Formula  Space group  Case  Theory  Remark  Result
Sr2TaO5  Pnma  (1 0 0) surface plane, from the bulk band edges  ML-HSE06  -  ionization potential 6.66 eV
Ni4Al3Ga  R-3m  -  ML-r2SCAN  -  bulk modulus 177 GPa
RbBaHfWO6  F-43m  (2 1 0) surface plane  ML-r2SCAN+rVV10  -  surface energy 1.56 J/m²
La2RhGe3Al4  P-4m2  -  ML-r2SCAN  -  bulk modulus 89 GPa
BiCuP2Te6  R-3  -  ML-HSE06  -  predicted band gap 1.24 eV
non-crystalline Al–La–Nb–Te–O (13.1 at.% Al, 9.6 at.% La, 9.6 at.% Nb, 3.2 at.% Te and 64.5 at.% O)  -  -  ML-r2SCAN+rVV10  a learned potential made the glass  formation energy -3.10 eV/atom
amorphous Ge51Y28Ti21 oxide  -  -  ML-r2SCAN  a learned potential made the glass  formation energy -2.75 eV/atom
TiPbAu4O10  Pm  -  ML-r2SCAN  -  shear modulus 31.2 GPa